Surrogate-model predictions

crystal	system	method	binding energy (positive if they attract) (K_i(+1) + K_i(+1) → K_i–K_i(+2)) [eV]
monoclinic HfO2	K_i-K_i complex	ML-estimated HSE06	-0.12